Predictions of a model fitted to DFT for real and hypothetical materials (not first-principles results).

crystal  symmetry  system  theory  remark  result
Ge4 Rh4 Sr3  I-43m  -  ML-r2SCAN  -  G 45.4 GPa
MgMoO<sub>4</sub>(010) on top of Ag<sub>3</sub>PO<sub>4</sub>(110)  -  -  ML-r2SCAN+rVV10 with HSE06 band edges  -  valence band offset of the film with respect to the substrate -1.67 eV
F9 K3 Mg2 Zn1  P-3m1  -  ML-r2SCAN+U  -  hole mass 5.7 m_0
Al13 Ba1 Fe6 Na1 O36 Sc1 Sn2  Pm  -  ML-r2SCAN  -  E<sub>f</sub> -2.72 eV atom⁻¹
Sr(0001) grown on VRh<sub>3</sub>(110)  -  -  ML-r2SCAN+rVV10  this method failed a lab check  ideal work of separation (W<sub>sep</sub>) 2.64 J/m2
amorphous Si51K26P20Li3 oxide  -  -  ML-r2SCAN+rVV10  a learned potential made the glass  volumetric mass density 2.28 g/cm^3
Ga3 Hf4(20-21) slab  P6/mmm  -  ML-r2SCAN  -  vacuum work function 4.00 eV
B1 Se3 Tl3  P2<sub>1</sub>/m  Be atom occupying a B lattice site, at the allowed chemical potentials that minimize its formation energy  ML-r2SCAN+rVV10 with HSE06 band edges  further charges may be stable  defect formation energy with E<sub>F</sub> halfway between the VBM and CBM 0.15 eV
amorphous Hf<sub>0.61</sub>Al<sub>0.39</sub>O<sub>1.335</sub>N<sub>0.313</sub>  -  -  ML-r2SCAN  a learned potential made the glass  total dielectric constant (electronic + ionic) 16.8
C4 Co8 La8 Ru1 Zn7  Cm  -  ML-PBEsol  -  bulk modulus B<sub>0</sub> 93 GPa
amorphous (SiO<sub>2</sub>)<sub>0.681</sub>(CaO)<sub>0.238</sub>(Al<sub>2</sub>O<sub>3</sub>)<sub>0.081</sub>  -  -  ML-r2SCAN+rVV10  a learned potential made the glass  Young's modulus of elasticity 71 GPa
C1 Cl3 F3 Rh1(11-1) slab  C2/m  -  ML-r2SCAN  -  ionization potential 7.46 eV
Al3 Nb1(112) slab  I4/mmm  -  ML-RPBE  -  ΔE_H (RPBE) -0.38 eV
In0.125Al0.75Ga0.125N/GaN on GaN(10−10)  -  -  ML-HSE06 + SOC  this method failed a lab check  valence band offset of the first layer with respect to the second layer -0.36 eV
Rh  P6<sub>3</sub>/mmc  dilute solid solution of tin  ML-r2SCAN  -  E<sub>sol</sub> relative to the pure solute element -0.65 eV
TiIr<sub>3</sub>(110)/rhombohedral LaAlO<sub>3</sub>(11-20) contact  -  -  ML-r2SCAN+rVV10 with HSE06 band edges  this method failed a lab check  n-type Schottky barrier 1.86 eV
P2 Pd1 S3 Sc6  C2/m  neutral vacancy on the Pd sublattice, Pd-rich  ML-r2SCAN+rVV10  -  ΔE<sub>f</sub> 1.69 eV
Ag2 Po1 Sb2 Se2 Te1(112) slab  Pmmm  -  ML-r2SCAN  -  vacuum work function 4.64 eV
Ge4 Ir4 La2 Nb1 Pd1 Ta2  Aea2  -  ML-r2SCAN  -  E<sub>f</sub> -0.78 eV atom⁻¹
C1 O3 Sr1  Pnma  neutral vacancy on the Sr sublattice, Sr-rich  ML-r2SCAN  -  ΔE<sub>f</sub> 10.82 eV
TiRh3 on Ga2AsSb(001)  -  -  ML-r2SCAN with HSE06 band edges  this method failed a lab check  n-type Schottky barrier 0.19 eV
Ga1 Ir1 La2 Rh1  P4/nmm  -  ML-r2SCAN  -  Drude plasma frequency 2.74 eV
Co<sub>2</sub>B on an InP(110) substrate  -  -  ML-r2SCAN with HSE06 band edges  this method failed a lab check  n-type Schottky barrier 0.22 eV
Ag5 Li5 Mn14 O32  Pnnm  -  ML-r2SCAN  -  G 58 GPa
Cl16 Eu2 F4 Nb3 O9 V4  P-1  -  ML-r2SCAN+rVV10  -  Drude plasma frequency 0.35 eV
Co1 O2 Sr1  Pmn2<sub>1</sub>  Sr diffusion via vacancies, ion charge: 3, path: the easiest  ML-HSE06 on a learned potential's paths  -  migration barrier 1.02 eV
Co4 Fe1 Mn1  P3m1  -  ML-r2SCAN  -  E<sub>f</sub> -0.08 eV atom⁻¹
SrSnAs2  P-42c  -  ML-r2SCAN+rVV10  -  estimated E<sub>gap</sub> 0.13 eV
Cs1 Rb1 S4 Y2  P-6m2  -  ML-HSE06 with spin-orbit coupling where it matters  -  electron effective mass m* 0.56 m_0
junction between Ga<sub>0.9375</sub>In<sub>0.0625</sub>N and Al<sub>0.9375</sub>In<sub>0.0625</sub>N, coherently strained to (0001)-oriented AlN  -  -  ML-HSE06 + SOC  this method failed a lab check  valence band offset of the first layer with respect to the second layer 0.84 eV
Ga2 Ni3 O8 Ti1  R-3m  -  ML-r2SCAN  -  bulk modulus B<sub>0</sub> 206 GPa
Ca4 F6 S1  P4<sub>2</sub>/nmc  -  ML-r2SCAN  -  κ<sub>L</sub> (avg., isotopically pure, 300 K, r2SCAN-BTE) 4.4 W m-1 K-1